Machine-learning estimates, not calculations

According to ML-predicted r2SCAN+rVV10, MgBr₂ (0001) with a CrB₄ (100) overlayer (remark: this method failed a lab check: work of separation) has a work of separation of 0.67 J/m².
According to ML-predicted r2SCAN+rVV10, Cmcm ZrSi(010) on I4/mmm Na2HgO2(001) (remark: this method failed a lab check: work of separation) has a work of separation of 0.4 J/m².